These calculated values have been blurred a little, so none is exact

Task: estimate the approximate DFT-HSE06 result for a phosphorus atom occupying a silicon lattice site adjacent to a chlorine atom occupying a carbon lattice site in 4H-SiC (P6₃mc, #186).
Answer: binding energy (positive if they attract) (Fermi level at the conduction band's bottom) 1.57 eV

Q: What does approximate DFT-HSE06 give for a vacancy on the molybdenum sublattice adjacent to a tantalum atom occupying a molybdenum lattice site in molybdenite (MoS₂) (P6₃/mmc, #194) (remark: Ta_Mo–v_Mo(-3) may not be converged; v_Mo(-3) may not be converged)?
A: The binding energy (positive if they attract) (Fermi level at the conduction band's bottom) is -0.49 eV.

Task: estimate the approximate DFT-HSE06 result for Hf on Ga's site next to interstitial O in β-Ga2O3 (C2/m).
Answer: binding energy (positive if they attract) (Hf_Ga(+1) + O_i(0) → Hf_Ga–O_i(+1)) 0.56 eV

Q: What does approximate DFT-HSE06 give for a tin atom occupying a gallium lattice site adjacent to a copper atom occupying a gallium lattice site in gallium arsenide GaAs?
A: The binding energy (positive if they attract) (between neutral defects) is 1.42 eV.